Machine-learning estimates, not calculations

With ML-predicted r2SCAN+rVV10, we obtain for Pbcn FeAl3Si2(001) on Cmcm LaRh(010) a work of separation of 2.37 J/m².